compound; symmetry; functional; ratio of bulk to shear moduli (K/G)
KTi2CO2; P63/mmc; ML-r2SCAN meta-GGA; 1.49
LaSrZn2Sn2; P3m1; ML-r2SCAN meta-GGA; 1.42
Zr3NiZn2; P-3; ML-r2SCAN meta-GGA; 3.36
UIr4Si12; Im-3; ML-r2SCAN meta-GGA; 2.62